Calculated results with some random noise added

| Compound | Space group | Case | Theory | Remark | Result |
|---|---|---|---|---|---|
| 4H-silicon carbide | - | pair made of magnesium replacing silicon and the oxygen interstitial | approximate HSE06 | - | E_bind (Mg(Si)′ + O(i)^× → (Mg(Si)–O(i))′, positive if bound) 2.04 eV |
| 2H-molybdenum disulphide | No. 194 | pair made of fluorine replacing sulfur and phosphorus replacing sulfur | approximate HSE06 | F_S–P_S(-2) has its parts in two layers; at or just beyond a band edge in HSE06 | double acceptor level (−/2−) above Ev 1.46 eV |
| α-aluminum oxide | - | pair made of gallium replacing aluminum and hafnium replacing aluminum | approximate HSE06 | - | E_bind (Ga(Al)^× + Hf(Al)′ → (Ga(Al)–Hf(Al))′, positive if bound) 2.01 eV |
| ordered ferroelectric HZO | No. 7 | Ge(i) migration, q=0 | approximate r²SCAN | - | migration energy barrier along the [0 0 1] direction 1.6 eV |
| polar orthorhombic hafnia | No. 29 | pair made of titanium replacing hafnium and a vacancy on the oxygen sublattice | approximate HSE06 | - | double acceptor level (−/2−) above Ev 5.68 eV |
| wurtzite GaN | P63mc | Al on Ga's site next to Be on Ga's site | approximate HSE06 | - | E_bind (Al(Ga)^× + Be(Ga)′ → (Al(Ga)–Be(Ga))′, positive if bound) -0.17 eV |
| rock-salt magnesia | No. 225 | H(i) migration, q=-1 | approximate HSE06 | - | migration barrier for 3D percolation 0.84 eV |
| alpha-quartz silicon dioxide | - | pair made of fluorine replacing oxygen and hafnium replacing silicon | approximate HSE06 | - | E_bind (p-type limit, EF = Ev, positive if bound) 0.7 eV |
| HfSiO4 | I41/amd | N on O's site next to Y on Hf's site | approximate HSE06 | - | E_bind (neutral pair from neutral constituents, positive if bound) 1.17 eV |
| c-silicon | - | pair made of tellurium at a substitutional site and zinc at a substitutional site | approximate HSE06 | - | E_bind (neutral pair from neutral constituents, positive if bound) 2.55 eV |
| bixbyite indium(III) oxide | - | pair made of hafnium replacing indium and nitrogen replacing oxygen | approximate HSE06 | - | E_bind (n-type limit, EF = Ec, positive if bound) 0.58 eV |
| ZnO | P63mc | Pd migration by the interstitial mechanism, wurtzite, charge +1, unpaired electrons: 1 | approximate HSE06 | - | E_mig within the (0 0 1) plane 0.28 eV |
| hexagonal lanthana | No. 164 | Br(i) migration, q=-1 | approximate r²SCAN | - | E_mig within the (0 0 1) plane 1.25 eV |
| zinc-blende ZnSe | - | pair made of chlorine replacing selenium and the hydrogen interstitial | approximate HSE06 | Cl_Se–H_i(+2) is lower with its parts further apart | E_bind (Cl(Se)^• + H(i)^• → (Cl(Se)–H(i))^••, positive if bound) -0.24 eV |
| wurtzite aluminum nitride | No. 186 | O(i) migration, q=0 | approximate r²SCAN | - | migration barrier for 3D percolation 1.9 eV |
| rhombohedral perovskite LAO | - | pair made of strontium replacing lanthanum and a vacancy on the aluminum sublattice | approximate HSE06 | - | E_bind (EF = Ev + Eg/2, positive if bound) -0.55 eV |
| baddeleyite (zirconium dioxide) | - | pair made of lanthanum replacing zirconium and silicon replacing zirconium | approximate HSE06 | - | acceptor level (0/−) below Ec 3.83 eV |
| β-gallium(III) oxide | No. 12 | pair made of germanium replacing gallium and the hydrogen interstitial | approximate HSE06 | - | E_bind (Ge(Ga)^• + H(i)^• → (Ge(Ga)–H(i))^••, positive if bound) -0.34 eV |
| IGZO (InGaZnO4) | No. 10 | pair made of lithium replacing zinc and magnesium replacing zinc, compositionally ordered alloy | approximate HSE06 | - | acceptor ionization energy (0/−) -0.04 eV |
| CuAu-I ordered InGaAs2 | - | pair made of silicon replacing gallium and tellurium replacing arsenic, compositionally ordered alloy | approximate HSE06 | - | E_bind (p-type limit, EF = Ev, positive if bound) -0.63 eV |
| Si2N2O | Cmc21 | F on O's site next to a vacancy of O | approximate HSE06 | - | E_bind (F(O)^• + V(O)^•• → (F(O)–V(O))^•••, positive if bound) -0.83 eV |
| zinc-blende ZnTe | No. 216 | tin–vacancy pair moving on the zinc sublattice, q=0 | approximate HSE06 | - | migration barrier for 3D percolation 1.32 eV |
| diamond-cubic germanium | No. 227 | S(i) migration, q=0 | approximate r²SCAN | - | migration barrier for 3D percolation 1.8 eV |
| hexagonal germania | - | pair made of aluminum replacing germanium and nitrogen replacing oxygen | approximate HSE06 | - | E_bind (Al(Ge)^× + N(O)^• → (Al(Ge)–N(O))^•, positive if bound) 1.97 eV |